Estimates, from a fitted model

Columns: ML-estimated bandgap [eV]; ML-estimated optical dielectric constant; ML-estimated Debye temperature [K]; ML-estimated enthalpy of formation from the elements [eV/atom]
Cu₂.₀₅Ge₀.₀₁₉₆Mn₀.₉₆₀₄Sn₀.₉₉Se₄, 1.22 9 222 -0.45
Cu₁.₅Zn₀.₅O (Pn3̄m), 1.98 6.9 220 -0.76
Cu₂AlO₂N, 1.87 5.5 412 -1.25
In₀.₀₁Al₀.₉₉As, 2.21 8 388 -0.58
Fe₂BP₂.₇V₀.₃O₁₂ (P6₃/m), 3.20 3.3 522 -2.30
K2Gd4Ag4S9, 2.24 6.3 235 -1.54
CuSc₃AgS₆, 1.57 7.2 307 -1.58
SnSe₀.₉Te₀.₁ (Pnma), 0.78 19 192 -0.42
MoBi₂I₁.₉Br₀.₁O₁₁, 3.07 5.1 238 -1.04
Al5PSe6S4, 2.70 5.1 245 -0.93
SrBa2Al6Se12, 3.73 5.0 227 -1.52
Li₆PSe₅I (Cc), 2.67 4.3 222 -1.10
Sb₂Se₂.₄₇S₀.₅₃, 1.19 15 181 -0.26
Ca₂GdBeInTe₆, 1.35 8.0 187 -1.18
SnZr₀.₅₇Ti₀.₄₃Se₃, 0.78 13 195 -1.00
RbTbSe1.8S0.2, 2.89 5.0 223 -1.99